Q: What does ML-r2SCAN+rVV10 with HSE06 band edges give for 1L-MoSi2N4/PdBi2 (remark: this method failed a lab check)?
A: The n-type Schottky barrier is 0.16 eV.